# Output of a DFT surrogate for known or invented materials

At the ML-r²SCAN level, the crystalline Mo3ZrN4/Al2O3 interface, with 7 O/nm² at the interface (remark: a learned potential made the glass) shows an unrelaxed W_sep of 3.12 J/m2.
According to ML-r²SCAN, Mg3Au on amorphous HfO2 with 2 O/nm² between them (remark: a learned potential made the glass) has an unrelaxed W_sep of 2.83 J/m2.
According to ML-r²SCAN, the largely disordered AlTl/ZrO2 interface, with 7 O/nm² at the interface (remark: a learned potential made the glass) has an unrelaxed W_sep of 3.44 J/m2.
At the ML-r²SCAN level, the Co3Pb/ZrO2 interface, with 7 O/nm² at the interface (remark: a learned potential made the glass) shows an unrelaxed W_sep of 1.91 J/m2.
At the ML-r²SCAN level, the Ir3W/Al2O3 interface (remark: a learned potential made the glass) shows an unrelaxed W_sep of 1.75 J/m2.
According to ML-r²SCAN, the Be3Sn/HfO2 interface (remark: a learned potential made the glass) has an unrelaxed W_sep of 2.52 J/m2.
According to ML-r²SCAN, HfCu on amorphous HfO2 (remark: a learned potential made the glass) has an unrelaxed W_sep of 3.41 J/m2.
At the ML-r²SCAN level, the Fe3Ni/HfO2 interface (remark: a learned potential made the glass) shows an unrelaxed W_sep of 2.16 J/m2.